ML estimates (not first-principles results):

1. Pt3Sn(111) on MoSi-ended Mo3Si(001) (A15 structure): ML-r2SCAN+rVV10 (remark: this method failed a lab check) separation work 3.76 J/m^2
2. Pd(111) on LiF(001) (rock salt structure): ML-r2SCAN+rVV10 (remark: this method failed a lab check) separation work 0.48 J/m^2